Estimates, from a fitted model

Columns: ML-estimated hardness [GPa]; ML-estimated formation enthalpy [eV/atom]; ML-estimated thermal conductivity k [W/(m K)]
Sc2Pt4Pd2C: 4.83, -0.87, 19.3
LiGa5Pd6Ru: 5.1, -0.58, 23.8
AlVIrPt: 7.0, -0.67, 5.4
K<sub>7</sub>PS<sub>6</sub>: 0.93, -1.28, 0.95
Al<sub>9</sub>AuNi<sub>10</sub>: 3.58, -0.58, 49.1
Ti0.3Nb0.7C (space group Fm-3m): 30.0, -0.82, 42.1
RhSeTaW: 4.66, -0.42, 4.59
HoNd<sub>2</sub>O<sub>7</sub>Ta (space group Cmcm): 8.6, -3.67, 1.08
Ge1.928Sb1.638Sn0.182Te4.64Pb0.613: 0.84, -0.21, 0.59
Fe<sub>5</sub>S<sub>12</sub>Sc<sub>3</sub>: 2.70, -1.15, 3.71
Co1.4Mn0.6FeGe: 6.3, -0.26, 23.3
Li<sub>4</sub>Si<sub>2</sub>Zr: 4.15, -0.40, 2.68
CrO: 8.6, -1.94, 15.2
Ti<sub>0.8</sub>Ge<sub>0.2</sub>Se<sub>2</sub>: 2.33, -1.02, 1.39
Zn<sub>0.87</sub>Ge<sub>0.13</sub>Te: 1.77, -0.50, 3.01
CuEuO<sub>3</sub>Y: 5.8, -2.92, 3.01
W<sub>0.8</sub>Mo<sub>0.2</sub>N<sub>0.94</sub>: 19.4, -0.32, 25.3
Hf<sub>0.41</sub>Ta<sub>0.59</sub>Mo<sub>2</sub>: 6.8, -0.09, 59
CrMnNiRu: 3.08, -0.09, 21.4
GeNiS (space group P2<sub>1</sub>3): 7.5, -0.46, 5.9
ScRh<sub>3</sub>B<sub>0.87</sub>C<sub>0.13</sub>: 9.7, -0.74, 20.1
Ba<sub>5</sub>La<sub>2</sub>O<sub>8</sub>: 4.11, -3.15, 1.16
Au<sub>0.0006</sub>Cu<sub>0.0294</sub>As<sub>1.94</sub>Te<sub>2.94</sub>: 1.47, -0.05, 1.06
CrPt<sub>2</sub>Sb (space group I4/mmm): 3.87, -0.39, 13.7
GdPtSi: 6.0, -1.18, 10.1
BrH4FO4: 0.92, -0.48, 1.02
Mn<sub>0.0928</sub>Ti<sub>0.8352</sub>Ga<sub>1.048</sub>W<sub>0.024</sub>: 5.5, -0.47, 13.0
Hf0.26Nb0.74Ge2 (space group P6/mmm): 7.1, -0.44, 15.2
Mn<sub>1.935</sub>Co<sub>0.215</sub>Ir<sub>5</sub>B<sub>2</sub>: 7.2, -0.33, 9.7
CdSi<sub>2</sub>Yb<sub>2</sub>: 4.84, -0.61, 10.7
Bi2.92Eu0.01Pb0.01Te1.01Se1.73S0.32: 0.95, -0.28, 0.470
CoCrMn: 4.59, -0.07, 15.0